Estimated by a model fitted to DFT

{"compound": "Y5Ge3(0001) (P63/mcm) covered by Y5Si3(0001) (P63/mcm)", "method": "ML-estimated r2SCAN+rVV10", "ideal work of separation (W_sep) [J/m2]": 2.7}
{"compound": "gallium nitride (11-20) (P63mc) covered by AuZn(111) (Pm-3m)", "method": "ML-estimated r2SCAN+rVV10", "remark": "this method failed a lab check: work of separation", "ideal work of separation (W_sep) [J/m2]": 2}